Machine-learning estimates (not simulated directly).

ZnRh$_{9}$Nb$_{2}$ (P4/mmm, no. 123) by ML-r2SCAN => plasma frequency 5.0 eV
In0.5Ga0.5P/In0.4375Ga0.5625As0.8125P0.1875 on GaAs0.9375P0.0625(001) by ML-HSE06+SOC (remark: this method failed a lab check) => electron barrier from the first layer into the second -0.4 eV
In$_{4}$Sn$_{3}$O$_{12}$(001)/trigonal La$_{2}$O$_{3}$(0001) interface by ML-r2SCAN+rVV10 (remark: this method failed a lab check) => work of separation 1.6 J/m²
FeCaGe (P-62m, no. 189), neutral vacant calcium site, Ca-rich by ML-r2SCAN => formation energy 2.3 eV
TiHfO$_{4}$ (P2/c, no. 13), (010) surface by ML-BEEF-vdW, on RPBE's structures => adsorption energy of CO by BEEF-vdW -0.3 eV
WHf$_{6}$N$_{7}$ (P-6, no. 174) by ML-r2SCAN => bulk modulus 286 GPa
Al$_{3}$InP$_{4}$ (I-42m, no. 121), (101) surface by ML-r2SCAN => ionization potential 5.7 eV
YPt$_{2}$–4H-SiC(000-1) interface by ML-r2SCAN => interface energy 1.1 J/m²
BaMg2Si2O7 (Cmcm), Cl on O's site by ML-HSE06 (remark: further charges may be stable) => transition level above valence band (+1/0) 5.1 eV
Al(111) on Nb2O5(111) (B-type pentoxide structure) by ML-r2SCAN+rVV10 with HSE06 band edges => electron barrier 0.3 eV
NiZn–Ge(001) interface by ML-r2SCAN with HSE06 band edges (remark: this method failed a lab check) => electron barrier 0.5 eV
Ca5SnS6 (C2/m), at 300 K by ML-r2SCAN+rVV10 => isotopically pure lattice thermal conductivity 5 W/(m K)